A fitted model's guesses (not calculations):

W0.95Ba0.05O2.9 glass was studied in ML-DFT-r2SCAN (remark: a learned potential made the glass), where its ε(0) equals 12.0.
Within ML-r²SCAN+rVV10, CuAl2RuC2O4F12 (space group C2/c) is found to have a compression modulus of 42.9 GPa.
ThZrO4 (space group P2/c) was studied in ML-DFT-r2SCAN, where its hole effective mass mh* equals 2.18 m_0.
MgIr (space group Cmcm) was studied in ML-DFT-r2SCAN, where its formation energy equals -0.28 eV per atom.